Machine-learning estimates, not calculations

According to surrogate HSE06, Nb on Ga's site next to Nb on Ga's site in wurtzite GaN in P63mc (remark: shallow levels aren't counted) has a transition level above valence band (+4/+3) of 1.09 eV.
At the estimated HSE06 level, an As dopant on an O site complexed with Ni in an interstitial position in monoclinic HfO2 in P2_1/c, #14 (remark: shallow levels aren't counted) shows a transition level above valence band (+8/+7) of 0.22 eV.